ML-HSE06 gives Al<sub>3</sub>Ga<sub>5</sub>In<sub>2</sub>N<sub>10</sub> (#33) a high-frequency dielectric constant of 5.04.

ML-r2SCAN+U and HSE06 predicts that O<sub>8</sub>P<sub>2</sub>TlU (#164) has a high-frequency dielectric constant of 3.04.